At the ML-r2SCAN+rVV10 level, amorphous B21.6Si10.2Y6.1O62 (remark: a learned potential made the glass) shows a Young modulus of 55 GPa.